Estimated by a model fitted to DFT

- Pt6Si5(001) (P2_1/m)/Hf(0001) (P6_3/mmc): estimated r2SCAN+rVV10 work of separation (WoS) 4.34 J m⁻²
- Ca3PN(110) (Pm-3m)/PbTe(110) (Fm-3m): estimated r2SCAN+rVV10 work of separation (WoS) 0.93 J m⁻²
- Fm-3m Co2FeAl(110) on Cc Cu2SnS3(010): estimated r2SCAN+rVV10 (remark: this method failed a lab check: work of separation) work of separation (WoS) 2.14 J m⁻²
- Ti-terminated Mn5Si3-type Ti5Si3(0001)/Y(0001) interface: estimated r2SCAN+rVV10 (remark: this method has passed no lab check, and failed one on pairs that react) interfacial cleavage energy 2.66 J m⁻²